Estimates for ideal, clean interfaces

Formula & Method & Remark & Work of separation per unit area [J/m^2] \\
\hline
I4/mcm Hf2Si(001) on Fm-3m Ni(111) & ML-estimated r²SCAN+rVV10 & - & 4.67 \\
Pm$\bar{3}$m HoHg(110)/R$\bar{3}$m boron suboxide (01$\bar{1}$2) interface & ML-estimated r²SCAN+rVV10 & this method failed a lab check: work of separation & 3.06 \\